La2Fe2Ga [Cmmm] was studied in ML-r2SCAN meta-GGA, where its ρλ along the most favorable axis equals 16.8 ×10⁻¹⁶ Ω m².
Bi₃HfYb₄La₄Se₅ [#79] was studied in ML-r²SCAN+rVV10, where its ρλ along the most favorable axis equals 58.3 ×10⁻¹⁶ Ω m².
MnTi₂Zr [#71] was studied in ML-r2SCAN meta-GGA, where its ρλ along the most favorable axis equals 10.9 ×10⁻¹⁶ Ω m².
Y₁₃Mg₃ [#123] was studied in ML-r2SCAN meta-GGA, where its ρλ along the most favorable axis equals 29.6 ×10⁻¹⁶ Ω m².
Within ML-r2SCAN meta-GGA, MgVRh4Ga2 [P4/mmm] is found to have a ρλ along the most favorable axis of 27.1 ×10⁻¹⁶ Ω m².
Within ML-r2SCAN meta-GGA, Mg3Ta5Au4 [P4/mmm] is found to have a ρλ along the most favorable axis of 10.6 ×10⁻¹⁶ Ω m².
Zr3Al5InPd6Pt2 [Cmcm] was studied in ML-r2SCAN meta-GGA, where its ρλ along the most favorable axis equals 13.1 ×10⁻¹⁶ Ω m².
Within ML-r2SCAN meta-GGA, PrSc2Ga9 [P4/mmm] is found to have a ρλ along the most favorable axis of 11.0 ×10⁻¹⁶ Ω m².
SnAgSrTe₃ [#11] was studied in ML-r²SCAN+rVV10, where its ρλ along the most favorable axis equals 33.0 ×10⁻¹⁶ Ω m².
Within ML-r2SCAN meta-GGA, Hf₈SrC₂N₈ [#13] is found to have a ρλ along the most favorable axis of 18.2 ×10⁻¹⁶ Ω m².
Ga₅Ag₃Ca₂ [#115] was studied in ML-r2SCAN meta-GGA, where its ρλ along the most favorable axis equals 11.7 ×10⁻¹⁶ Ω m².
Pt₂IrAc₃ [#164] was studied in ML-r2SCAN meta-GGA, where its ρλ along the most favorable axis equals 19.0 ×10⁻¹⁶ Ω m².
Al₃Zn₄ [#12] was studied in ML-r2SCAN meta-GGA, where its ρλ along the most favorable axis equals 7.1 ×10⁻¹⁶ Ω m².
Zn₂BeSr₂Sb₄ [#143] was studied in ML-r²SCAN+rVV10, where its ρλ along the most favorable axis equals 37.1 ×10⁻¹⁶ Ω m².
In₈Ba₃Ge₃ [#71] was studied in ML-r2SCAN meta-GGA, where its ρλ along the most favorable axis equals 22.3 ×10⁻¹⁶ Ω m².
Within ML-r2SCAN meta-GGA, Ti6AuP4 [P-6m2] is found to have a ρλ along the most favorable axis of 17.7 ×10⁻¹⁶ Ω m².
MnRh6Ga [P4/mmm] was studied in ML-r2SCAN meta-GGA, where its ρλ along the most favorable axis equals 9.5 ×10⁻¹⁶ Ω m².
Co2Pd2Rh [C2/m] was studied in ML-r2SCAN meta-GGA, where its ρλ along the most favorable axis equals 8.7 ×10⁻¹⁶ Ω m².
Within ML-r2SCAN meta-GGA, Zn6Ga5As [Immm] is found to have a ρλ along the most favorable axis of 8.4 ×10⁻¹⁶ Ω m².
WAl₄B₃ [#123] was studied in ML-r2SCAN meta-GGA, where its ρλ along the most favorable axis equals 11.5 ×10⁻¹⁶ Ω m².
IrNi₃Er₄ [#25] was studied in ML-r2SCAN meta-GGA, where its ρλ along the most favorable axis equals 11.1 ×10⁻¹⁶ Ω m².
Within ML-r2SCAN meta-GGA, HfPt₃Ca [#129] is found to have a ρλ along the most favorable axis of 18.2 ×10⁻¹⁶ Ω m².
Within ML-r2SCAN meta-GGA, PtPd₂La₂ [#15] is found to have a ρλ along the most favorable axis of 21.4 ×10⁻¹⁶ Ω m².
Within ML-r2SCAN meta-GGA, Au₃Y₂La₃ [#71] is found to have a ρλ along the most favorable axis of 12.9 ×10⁻¹⁶ Ω m².